F4 H2 Na1 O2 V1 (space group Imma, orthorhombic) / ML-GW (G0W0 from r²SCAN) / predicted band gap: 6.98 eV
Ca1 O1 (space group Fm-3m, cubic), V_O migration, ion charge: -2, path: the easiest / ML-HSE06 on a learned potential's paths / migration barrier: 1.95 eV
Al1 Bi1 Co1 Fe7 Ti14 (space group P3m1, trigonal) / ML-DFT (r2SCAN) / energy of formation: -0.17 eV per atom
MgO (space group P4/nmm), O vacancy, in the growth that favours it most / ML-r²SCAN+rVV10 with HSE06 band edges (remark: further charges may be stable) / formation energy with Fermi level in mid gap: 0.46 eV